Calculated results with some random noise added

Q: What does approximate r2SCAN give for interstitial zinc diffusion in MgO in Fm-3m (rock-salt, charge 0)?
A: The rate-limiting migration barrier (in all three dimensions) is 1.22 eV.

Task: estimate the approximate r2SCAN result for mobile interstitial S with charge -2 in SiO2 in P3221 (α-quartz).
Answer: migration barrier (along [0 0 1]) 0.73 eV